Surrogate-model predictions

At the ML-predicted HSE06 level, the complex formed by Ni at an interstitial site and K on the Hf site in ferroelectric orthorhombic HfO2 (remark: shallow levels aren't counted) shows a transition level above valence band (-3/-4) of 5.78 eV.
At the ML-HSE06 level, the complex formed by Ti on the Mo site and Sb on the Mo site in 2H-MoS2 (P63/mmc) (remark: shallow levels aren't counted) shows a transition level above valence band (-1/-2) of 0.58 eV.
According to ML-HSE06, the complex formed by Zr on the Y site and Mg on the Y site in cubic Y2O3 (remark: shallow levels aren't counted) has a transition level above valence band (+1/0) of 0.73 eV.
According to estimated HSE06, interstitial C next to interstitial H in theta-Al2O3 (C2/m) (remark: shallow levels aren't counted) has a transition level above valence band (+1/0) of 3.62 eV.
At the ML-estimated HSE06 level, Cl on N's site next to Ge on Ga's site in wurtzite GaN (P63mc) (remark: shallow levels aren't counted) shows a transition level above valence band (+3/+1) of 2.09 eV.
According to ML-estimated HSE06, the complex formed by Fe at an interstitial site and Ta on the In site in InGaZnO4 (P2/m) (an ordered alloy) (remark: shallow levels aren't counted) has a transition level above valence band (+5/+4) of 0.35 eV.
At the ML-predicted HSE06 level, the complex formed by Sc on the C site and P on the Si site in 4H-SiC (remark: shallow levels aren't counted) shows a transition level above valence band (+1/0) of 1.2 eV.
At the ML-estimated HSE06 level, the complex formed by vanadium at an interstitial site and P on the Si site in ZrSiO4 (I41/amd) (remark: shallow levels aren't counted) shows a transition level above valence band (+3/+2) of 3.15 eV.
At the ML-estimated HSE06 level, the complex formed by Sb on the Si site and Hf on the Si site in alpha-quartz SiO2 (P3221) (remark: shallow levels aren't counted) shows a transition level above valence band (+1/-1) of 4.53 eV.
At the surrogate HSE06 level, the complex formed by N at an interstitial site and Fe at an interstitial site in diamond cubic Si (remark: shallow levels aren't counted) shows a transition level above valence band (+1/0) of 0.55 eV.
At the ML-predicted HSE06 level, B on Zn's site next to Re on Zn's site in ZnTe (F-43m) (remark: shallow levels aren't counted) shows a transition level above valence band (+2/+1) of 0.83 eV.
According to surrogate HSE06, the complex formed by Cl at an interstitial site and S on the Sb site in zinc-blende GaSb (remark: shallow levels aren't counted) has a transition level above valence band (+2/0) of 0.17 eV.
According to ML-HSE06, the complex formed by P on the Al site and Ca on the Al site in w-AlN (remark: shallow levels aren't counted) has a transition level above valence band (+2/+1) of 0.26 eV.
According to surrogate HSE06, the complex formed by vanadium at an interstitial site and Nb on the Zr site in monoclinic ZrO2 (remark: shallow levels aren't counted) has a transition level above valence band (+4/+3) of 2.2 eV.
At the estimated HSE06 level, the complex formed by S on the O site and Ga on the Si site in sinoite (Si2N2O) (remark: shallow levels aren't counted) shows a transition level above valence band (0/-1) of 1.98 eV.
According to estimated HSE06, the complex formed by Cr at an interstitial site and Fe on the Si site in zinc-blende SiGe (an ordered alloy) (remark: shallow levels aren't counted) has a transition level above valence band (+2/+1) of 0.05 eV.
According to surrogate HSE06, the complex formed by Be at an interstitial site and a substitutional S dopant in cubic diamond (C) (remark: shallow levels aren't counted) has a transition level above valence band (+3/+2) of 0.16 eV.
According to ML-predicted HSE06, the complex formed by Ge on the Zn site and Fe on the Zn site in zinc-blende ZnS (F-43m) (remark: shallow levels aren't counted) has a transition level above valence band (0/-1) of 3.32 eV.
At the estimated HSE06 level, the complex formed by Mn at an interstitial site and F on the O site in cubic Sc2O3 (Ia-3) (remark: shallow levels aren't counted) shows a transition level above valence band (-1/-2) of 5.41 eV.
At the surrogate HSE06 level, the complex formed by Ni at an interstitial site and a Ge vacancy defect in rutile GeO2 (remark: shallow levels aren't counted) shows a transition level above valence band (+2/+1) of 0.35 eV.
According to ML-predicted HSE06, the complex formed by Ni at an interstitial site and Si on the O site in cassiterite (SnO2) (remark: shallow levels aren't counted) has a transition level above valence band (+4/+2) of 1.24 eV.
At the ML-HSE06 level, Mn on W's site next to Zn on W's site in 2H-WSe2 (P63/mmc) (remark: shallow levels aren't counted) shows a transition level above valence band (-2/-3) of 1.32 eV.
At the estimated HSE06 level, Be on Ga's site next to P on Ga's site in β-Ga2O3 (C2/m) (remark: shallow levels aren't counted) shows a transition level above valence band (+2/+1) of 0.5 eV.
At the estimated HSE06 level, the complex formed by S on the W site and P on the W site in 2H-WS2 (P63/mmc) (remark: shallow levels aren't counted) shows a transition level above valence band (-1/-2) of 1.44 eV.